Estimated by a model fitted to DFT

Zn₂SnO₄(010) [spinel (110)]/Al₄CO₄(010) junction / ML-r²SCAN+rVV10 / separation work 1.93 J/m^2